Estimates, from a fitted model

Columns: ML-estimated E_g [electron volts]; ML-estimated heat of formation [eV/atom]; ML-estimated melting point [K]
K3Ta0.12W1.88Cl9 = 2.0 -1.6 838
KYSiS$_4$ = 3.6 -1.7 1323
TlCaHfSe$_3$ = 1.3 -1.5 1470
Ge$_2$Sb$_2$Te$_2$O$_{0.15}$Se$_{2.85}$ = 0.75 -0.26 792
Zn$_{0.9}$Mg$_{0.1}$Ga$_2$O$_4$ = 4.6 -2.2 1955
Li$_5$Al$_2$AgGe$_3$Se$_{12}$ = 2.2 -0.9 984
Y$_{2.1}$Dy$_{0.9}$Fe$_5$O$_{12}$ = 1.9 -2.6 1847
BNi$_{0.01}$N$_{0.99}$ = 5.5 -1.3 2033
KBaCO$_3$F = 6.3 -2.6 1297
Fe1.86Al0.05P0.0539O3 = 2.3 -1.8 1695
Al$_{0.9}$In$_{0.1}$N = 5.0 -1.5 2378
RbSn$_2$Sb$_5$Te$_4$Se$_6$ = 0.65 -0.36 859
Li$_2$Ti$_5$CdS$_{12}$ = 0.80 -1.4 1268
ErGe6S8 = 1.7 -0.61 1052
OCl = 4.7 -0.15 157
Na$_3$CaMoN$_3$ = 1.7 -0.58 1201
Eu5Ge3O12F = 3.1 -3.0 1880
NaDySe$_2$ = 3.0 -1.9 1716
CaSb$_{0.1}$As$_{0.9}$Ag = 0.50 -0.8 1512
WS$_{1.94}$Se$_{0.06}$ = 2.1 -0.9 1653
Yb$_2$CdO$_4$ = 4.1 -3.0 2247
CdBrCl = 5.0 -1.2 816
LiLa$_6$B$_3$O$_{14}$ = 5.4 -3.4 1996
AgHgSCl = 2.4 -0.43 706